formula & symmetry & system & theory & remark & result \\
\hline
Tl (10$\bar{1}$0) contact to monolayer WSSe (Se side down) & - & - & ML-r2SCAN+rVV10 with HSE06 band edges & this method failed a lab check & n-SBH 0.59 eV \\
zirconium lanthanum hafnium silicon oxide glass (La/(Zr+La+Hf+Si) = 0.41, Hf/(Zr+La+Hf+Si) = 0.09, Si/(Zr+La+Hf+Si) = 0.05) & - & - & ML-DFT (r2SCAN) & a learned potential made the glass & DC dielectric constant 23.2 \\
monolayer SnO on PdBi2 & - & - & ML-r2SCAN+rVV10 with HSE06 band edges & this method failed a lab check & n-SBH 1.54 eV \\
KSe$_8$V$_5$ & C2/m & (31$\bar{1}$) surface plane & ML-DFT (r2SCAN) & - & hydrogen adsorption energy calculated with the r²SCAN functional 0.43 eV \\
Ag$_2$MgSe$_4$Sn & I$\bar{4}$2m & interstitial hydrogen (H$_{\mathrm{i}}$) & an ML model of the study of a defect (r2SCAN+rVV10, against HSE06's band edges) & further charges may be stable & defect formation energy E$_f$ (E$_F$ at midgap, most favorable chemical potentials) 1.28 eV \\
Ru4GaAl4Ge & Pmma & - & ML-r2SCAN-L & - & predicted band gap 0.00 eV \\
Cs$_4$Ge$_8$Pb & Cm & - & ML-DFT (r2SCAN) & - & ΔE$_f$ -0.19 eV per atom \\
Ag$_2$Al$_6$Mg & P4/m & - & ML-DFT (r2SCAN) & - & ρ(300 K) 7.3 μΩ cm \\
R-3m As(0001) on Pm-3m KHgF3(100) & - & - & ML-r2SCAN+rVV10 with HSE06 band edges & this method failed a lab check & n-SBH 0.55 eV \\
InGaP$_2$ (001) [zincblende (100)] on a SrTiO$_3$ (100) substrate & - & - & ML-r2SCAN+rVV10 with HSE06 band edges & - & valence band step from the substrate to the film 2.07 eV \\
monolayer WSe2 on Ag(110) & - & - & ML-r2SCAN+rVV10 with HSE06 band edges & this method failed a lab check & n-SBH 0.49 eV \\
F$_6$Fe$_2$FrO$_4$Sn & Cm & - & ML-DFT (r2SCAN) & - & electron effective mass 5.8 mₑ \\
MoO$_{15}$Sr$_5$Ti$_4$ & P1 & calculated at 300 K & ML-r2SCAN+U & - & lattice thermal conductivity without isotope scattering 3.9 W/(m·K) \\
Cd$_2$Se$_3$Zn & Imm2 & - & ML-QSGW & - & predicted band gap 2.49 eV \\
As$_3$K$_5$Sn & P2$_1$/c & nitrogen replacing arsenic (N$_{\mathrm{As}}$), growth conditions giving the lowest defect formation energy & ML-r2SCAN+rVV10 with HSE06 band edges & further charges may be stable & defect formation energy E^f for a mid-gap Fermi level 1.91 eV \\
O$_{16}$PtTi$_7$ & P$\bar{4}$2m & neutral oxygen vacancy (V$_{\mathrm{O}}$), O-rich conditions & ML-DFT (r2SCAN) & - & formation enthalpy 2.18 eV \\